{"compound": "HfRh on a Si(111) substrate", "method": "ML-r2SCAN with HSE06 band edges", "remark": "this method failed a lab check", "electron barrier [eV]": 0.46}